{"compound": "cubic GaAs(111)B/cubic SrS(100) interface", "method": "ML-r2SCAN+rVV10", "remark": "this method failed a lab check", "interfacial work of separation [J/m2]": 0.75}
{"compound": "tetragonal TaO2(100)/cubic ZrOS(100) interface", "method": "ML-r2SCAN+rVV10", "remark": "this method failed a lab check", "interfacial work of separation [J/m2]": 1.81}
{"compound": "rhombohedral Ca2Pt3O8(0001)/orthorhombic BaMgF4(010) interface", "method": "ML-r2SCAN+rVV10", "remark": "this method failed a lab check", "interfacial work of separation [J/m2]": 0.74}
{"compound": "P63/mmc Ho(0001) on P63mc GaN(0001)A", "method": "ML-r2SCAN+rVV10", "remark": "this method failed a lab check", "interfacial work of separation [J/m2]": 3.99}
{"compound": "tetragonal PbTiO3(210)/hexagonal Hf2S(10-10) interface", "method": "ML-r2SCAN+rVV10", "remark": "this method failed a lab check", "interfacial work of separation [J/m2]": 2.28}
{"compound": "trigonal Mg3Sb2(0001)/trigonal Si3N4(10-10) interface", "method": "ML-r2SCAN+rVV10", "remark": "this method failed a lab check", "interfacial work of separation [J/m2]": 2.23}
{"compound": "monoclinic MoTe2(001)/orthorhombic Sc2S3(001) interface", "method": "ML-r2SCAN+rVV10", "remark": "this method failed a lab check", "interfacial work of separation [J/m2]": 0.35}
{"compound": "rhombohedral GeTe(11-20)/monoclinic As2Se3(010) interface", "method": "ML-r2SCAN+rVV10", "remark": "this method failed a lab check", "interfacial work of separation [J/m2]": 0.32}
{"compound": "cubic C(100)/cubic In2O3(100) interface", "method": "ML-r2SCAN+rVV10", "remark": "this method failed a lab check", "interfacial work of separation [J/m2]": 2.20}
{"compound": "cubic TiN(100)/cubic Ge(100) interface, coincidence cell 3", "method": "ML-r2SCAN+rVV10", "remark": "this method failed a lab check", "interfacial work of separation [J/m2]": 1.17}
{"compound": "rhombohedral PdCoO2(01-12)/hexagonal K3P(10-10) interface", "method": "ML-r2SCAN+rVV10", "remark": "this method failed a lab check", "interfacial work of separation [J/m2]": 0.95}
{"compound": "cubic ZnGa2O4(110)/orthorhombic TaNi3(100) interface", "method": "ML-r2SCAN+rVV10", "remark": "this method failed a lab check", "interfacial work of separation [J/m2]": 2.75}
{"compound": "hexagonal NbN(10-10)/W(110) (Im-3m) interface", "method": "ML-r2SCAN+rVV10", "remark": "this method failed a lab check", "interfacial work of separation [J/m2]": 4.08}
{"compound": "cubic SrTiO3(100)/tetragonal Pt2Si(112) interface", "method": "ML-r2SCAN+rVV10", "remark": "this method failed a lab check", "interfacial work of separation [J/m2]": 1.24}
{"compound": "TaN(10-11) (P-62m)/tetragonal CuGaTe2(110) interface", "method": "ML-r2SCAN+rVV10", "remark": "this method failed a lab check", "interfacial work of separation [J/m2]": 1.36}
{"compound": "orthorhombic Na2S5(011)/cubic Si(100) interface, coincidence cell 4", "method": "ML-r2SCAN+rVV10", "remark": "this method failed a lab check", "interfacial work of separation [J/m2]": 1.41}